Approximate values: calculated results with some random noise added.

For the metastable transition level below conduction band (+1/0) of a substitutional N impurity at the O site next to a substitutional Si impurity at the Hf site (N$_{\mathrm{O}}$–Si$_{\mathrm{Hf}}$) in HfZrO$_4$ (Pc, ordered alloy phase), approximate DFT-HSE06 yields 3.3 eV.
The free energy of segregation to grain boundaries that approximate DFT-r2SCAN assigns to Ta solute in Au at 700 K is about 0.0 eV.
Using approximate r²SCAN+rVV10 with HSE06 band edges, we find that the valence offset (film less substrate) for Sr$_2$ZnN$_2$(001) [I4/mmm] deposited on InGaSb$_2$(001) [P-4m2] [zincblende (100)] is -0.59 eV.
Here the transition level below conduction band (+1/0) for a substitutional N impurity at the O site next to a substitutional Si impurity at the Al site (N$_{\mathrm{O}}$–Si$_{\mathrm{Al}}$) in alpha-Al$_2$O$_3$ is given by approximate DFT-HSE06 as about 5.34 eV.
If you need the electron barrier for Pt(001) on InTaO4(−111) (wolframite structure), approximate r²SCAN+rVV10 with HSE06 band edges gives about 2.59 eV.
Note on the InGaSb (In fraction 0.625)–InAlSb (In fraction 0.875) heterointerface (substrate: InAs$_{0.25}$Sb$_{0.75}$(001)) (remark: a layer has next to no gap): hole barrier from the first layer into the second with approximate HSE06 with spin–orbit coupling is 0.17 eV.
Density functional theory with approximate HSE06 with spin–orbit coupling puts the electron barrier from the first layer into the second for InP/Hg0.4375Zn0.5625Se on InP(110) (remark: this method failed a lab check: barrier for electrons) at -0.3 eV.
